Machine-learning estimates, not calculations

* cubic BaNbO₃ (110) grown on fcc Rh (110): ML-predicted r2SCAN+rVV10 work of separation (WoS) 2 J/m2
* face-centered cubic Ag (111) grown on orthorhombic As₂O₅ (101): ML-predicted r2SCAN+rVV10 (remark: this method failed a lab check: work of separation) work of separation (WoS) 1.3 J/m2